Surrogate-model predictions

Compound  Symmetry  System  Functional  Remark  Result
alpha-quartz silica  P3_221  selenium-fluorine pair (SeO–FO)  ML-predicted HSE  shallow levels aren't counted  (+1/+2) defect level above the top of the valence band 0.56 eV
ferroelectric orthorhombic hafnia  -  rhenium-fluorine pair (ReHf–FO)  surrogate HSE  shallow levels aren't counted  (-6/-4) defect level above the top of the valence band 5.89 eV
4H-SiC  P63mc  Si on C's site next to interstitial Cu  surrogate HSE  shallow levels aren't counted  (+1/+2) defect level above the top of the valence band 0.05 eV
baddeleyite (zirconium dioxide)  -  oxygen-tin pair (O_i–Sn_Zr)  surrogate HSE  shallow levels aren't counted  (+1/+2) defect level above the top of the valence band 1.02 eV